Output of a DFT surrogate for possibly hypothetical materials (not calculations):

[ML-r2SCAN+rVV10] barium chlorofluoride (P4/nmm, No. 129): m_e* (∥ ab) = 0.51 m_0
[ML-r2SCAN+rVV10] HgGeTe3 (R-3, No. 148): m_e* (∥ ab) = 0.204 m_0
[ML-r2SCAN+rVV10] CsCaF3 (P63/mmc): m_e* (∥ ab) = 0.49 m_0
[ML-r2SCAN] KLuNb6Cl18 (potassium lutetium niobium chloride) (P-31c, No. 163): m_e* (∥ ab) = 22.2 m_0
[ML-r2SCAN+rVV10] PH4InCl4 (I41/a): m_e* (∥ ab) = 0.78 m_0
[ML-r2SCAN] Ba2PbThO6 (barium lead thorium oxide) (R-3m, No. 166): m_e* (∥ ab) = 0.62 m_0
[ML-r2SCAN] Cs3Ba2CaLa3H18 (I4mm, No. 107): m_e* (∥ ab) = 0.82 m_0
[ML-r2SCAN+U+rVV10] Cs3V2Cl9 (cesium vanadium chloride) (P6_3/mmc, No. 194): m_e* (∥ ab) = 12.4 m_0
[ML-r2SCAN] Sr5Nb4O15 (strontium niobium oxide) (P-3m1, No. 164): m_e* (∥ ab) = 0.81 m_0
[ML-r2SCAN] dysprosium orthoarsenate (I4_1/acd, No. 142): m_e* (∥ ab) = 0.49 m_0
[ML-r2SCAN+rVV10] PNBr (P4/nmm, No. 129): m_e* (∥ ab) = 0.66 m_0
[ML-r2SCAN] distrontium magnesium disilicate (P-42_1m, No. 113): m_e* (∥ ab) = 0.46 m_0
[ML-r2SCAN] sodium antimony hexafluoride (R-3, No. 148): m_e* (∥ ab) = 0.87 m_0
[ML-r2SCAN] ScPaN2Te (I4mm, No. 107): m_e* (∥ ab) = 2.17 m_0
[ML-r2SCAN+rVV10] NaHg2GaS4 (sodium mercury gallium sulfide) (R-3, No. 148): m_e* (∥ ab) = 0.214 m_0
[ML-r2SCAN] Ba2Na12SrHg9F36 (R3): m_e* (∥ ab) = 0.61 m_0
[ML-r2SCAN] SiB4O8 (P42_12, No. 90): m_e* (∥ ab) = 0.65 m_0
[ML-r2SCAN] Rb3AgBe2F8 (rubidium silver beryllium fluoride) (P-3m1, No. 164): m_e* (∥ ab) = 0.65 m_0
[ML-r2SCAN] Ga6Ge5 (gallium germanide) (R-3c, No. 167): m_e* (∥ ab) = 0.150 m_0
[ML-r2SCAN] La2ZnHfO6 (R3): m_e* (∥ ab) = 1.68 m_0
[ML-r2SCAN+rVV10] RbK2Ag3Sb2 (rubidium potassium silver antimonide) (R-3m, No. 166): m_e* (∥ ab) = 0.231 m_0
[ML-r2SCAN] La2Eu3Ta5O20 (R3m): m_e* (∥ ab) = 22.2 m_0
[ML-r2SCAN] barium lithium orthosilicate (P3_121, No. 152): m_e* (∥ ab) = 0.66 m_0
[ML-r2SCAN+rVV10] NpOF (R-3m, No. 166): m_e* (∥ ab) = 3.3 m_0
[ML-r2SCAN+U+rVV10] Cd3VBr8 (R-3m): m_e* (∥ ab) = 0.33 m_0
[ML-r2SCAN] Ag2ZrF6 (P42/mnm): m_e* (∥ ab) = 0.64 m_0
[ML-r2SCAN+U] TlV(SeO4)2 (R-3): m_e* (∥ ab) = 6.4 m_0
[ML-r2SCAN+U] CrAl3O6 (chromium aluminum oxide) (R3, No. 146): m_e* (∥ ab) = 11.3 m_0
[ML-r2SCAN+U+rVV10] Cs6RbTl2Pd9Cl27 (R-3m, No. 166): m_e* (∥ ab) = 2.88 m_0
[ML-r2SCAN+rVV10] TlAgPb2Cl6 (R3): m_e* (∥ ab) = 1.60 m_0
[ML-r2SCAN+rVV10] CuPb2GaI6 (copper lead gallium iodide) (R3, No. 146): m_e* (∥ ab) = 0.65 m_0
[ML-r2SCAN+U] K2FeNiF6 (P4/mmm): m_e* (∥ ab) = 3.9 m_0